Estimates, from a fitted model

Columns: ML-estimated bandgap [eV]; ML-estimated formation enthalpy [eV/atom]; ML-estimated bulk modulus B [GPa]; ML-estimated Debye θ [kelvins]
KGaSn2S6 is 2.6 -0.8 24.8 220
InSe3Si [P-31m, No. 162] is 1.7 -0.59 36.2 200
SrSe0.75S0.25 is 3.8 -2.4 48.8 270
In0.4CuSnIr0.6S4 is 1.1 -0.55 79 280
Ba2Ge2O9Sc2 is 4.9 -3.1 103 430
Sb6Sn2Sr5 is 0.31 -0.9 39.6 210
Os0.06Ru0.94Sb2 is 0.27 -0.18 117 360
Sr2In2Se5 is 2.2 -1.4 40.6 190
BeH4NO4V is 3.5 -1.5 39.0 440
LiO0.03Br0.97 is 7.2 -1.8 27.0 260
La3Nd3Zn3Cu3Se13 is 1.6 -1.5 61 250
KTe2Y [R-3m, No. 166] is 2.5 -1.6 29.7 200
As2F2O6Pt is 2.7 -1.3 35.3 280
I4InO12Rb is 4.1 -0.73 26.2 210
NbS4Tl3 is 2.2 -0.68 23.5 130
KTe2Tl is 0.8 -0.62 17.8 130
CaLa2O6V is 1.0 -3.4 128 420
Sn0.75Ti0.25O2 is 3.6 -2.3 199 590
Cs2AgBiBr1.2I4.8 is 2.0 -1.0 19.2 120
BrGd3O4 is 5.3 -3.6 94 300
NaGa0.5Al0.5Se2 is 3.0 -1.1 30.4 210
FeSc2Te4 [Fd-3m] is 0.53 -1.0 46.8 210
Se0.9S0.1 is 2.0 0.01 14.8 150
cobalt(III) selenide (Co2Se3) is 0.32 -0.37 91 320
Cu2CdGeS3.5Se0.5 is 1.9 -0.50 75 280
Ce0.06Ca0.94MnSi is 0.61 -0.48 60 370
As2Na2S6Sn is 1.9 -0.62 24.2 220
CuK2O2 is 1.7 -1.3 43.9 300
GeSb2S6 is 1.9 -0.30 23.2 220
MgSb2Sn is 0.69 -0.21 43.9 220
AsBa7In4KO16 is 3.3 -2.5 86 310
BiSCl0.38I0.62 is 1.7 -0.52 26.1 150